Properties predicted by machine learning (not simulated directly).

| compound | space group | theory | result |
|---|---|---|---|
| Ru3PuGe2 | P6/mmm, hexagonal | ML-r²SCAN | reflectivity (650 nm) 55.9 % |
| Al3FeSr2O8 | P21, monoclinic | ML-r²SCAN+U and HSE06 | integrated molar absorption coefficient of the strongest IR band 919 km/mol |
| La5AsSe4 | I4/mmm, tetragonal | ML-r²SCAN+rVV10 | D(EF) 0.506 per eV per atom |
| Na3CoO(CO3)2 | P1 | ML-r²SCAN+U and HSE06 | highest polar longitudinal optical phonon frequency 1640 cm-1 |